# Predictions of a model fitted to DFT for known or invented materials (not first-principles results)

ML-r2SCAN+rVV10 with HSE06 band edges run on CoAl(110) on In2O3(01−12) (corundum structure) finished: electron barrier = -0.4 eV